formula  functional  γ_int [J m-2]
Ni3B on diamond(110)  ML-r2SCAN  4.01
IrSi/InGaP2(001)  ML-r2SCAN  1.26